Surrogate-model predictions

We ran ML-r2SCAN+rVV10 on α-V3S(100) covered by hexagonal Nb3S4(10-10) and found that its ideal work of separation is 2.5 J m⁻². We ran ML-r2SCAN+rVV10 on tetragonal CdAs2(100) covered by tetragonal Pr2O2Te(103) and found that its ideal work of separation is 0.7 J m⁻². When tetragonal InGaP2(100) [zincblende (110)] covered by orthorhombic LiC(101) is calculated with ML-r2SCAN+rVV10, the ideal work of separation is 0.6 J m⁻². When orthorhombic Ni2Ge(101) covered by hexagonal Tb(10-10) is calculated with ML-r2SCAN+rVV10, the ideal work of separation is 3.4 J m⁻². We ran ML-r2SCAN+rVV10 on P63/m Ti3Se4(10-10) on Pm-3m Pd3Sn(110) and found that its ideal work of separation is 1.9 J m⁻². When monoclinic LaTaO4(001) covered by WC-type ZrTe(10-10) is calculated with ML-r2SCAN+rVV10 (remark: this method failed a lab check: work of separation), the ideal work of separation is 0.5 J m⁻². We ran ML-r2SCAN+rVV10 on Fd-3m LaRh2(110) on Pm-3m HfIr3(100) and found that its ideal work of separation is 4.2 J m⁻². When P4/mbm Mo3B2(110) on R-3c InF3(10-14) is calculated with ML-r2SCAN+rVV10 (remark: this method failed a lab check: work of separation), the ideal work of separation is 2.2 J m⁻².